Estimates from a network trained on simulations for possibly hypothetical materials

formula; space group; case; theory; specific surface energy [J/m2]
Zr₂Ti₂C₃(001); C2/m; -; ML-DFT (PBEsol); 2.27
AgRb₅P₂(112); Immm; -; ML-r2SCAN meta-GGA; 0.23
MoTlK₂F₆(010); P2₁/c; -; ML-r2SCAN+U; 0.31
MoMn2Co3N3; Pmma; (211) surface; ML-r2SCAN meta-GGA; 1.79
KAs₃O₈(100); Pnma; -; ML-r2SCAN meta-GGA; 0.43
Zr₉USiB₈Pt₂(001); P4/nmm; -; ML-r2SCAN meta-GGA; 1.59
Y₂MgS₄(111); Fd3̄m; -; ML-r2SCAN meta-GGA; 0.82
Ga₂Pd₂Ba₅O₅(111); P4/mmm; -; ML-r2SCAN meta-GGA; 0.62
YLa₃S₄(201̄); C2/m; -; ML-DFT (PBEsol); 0.83
MgSrNaSbO(101); Pmmm; -; ML-r2SCAN+rVV10; 0.78
VAg₂LiS₄(001); I4̄2m; -; ML-r2SCAN meta-GGA; 0.29
Cu₃In₄YLa(011); Amm2; -; ML-r2SCAN meta-GGA; 1.01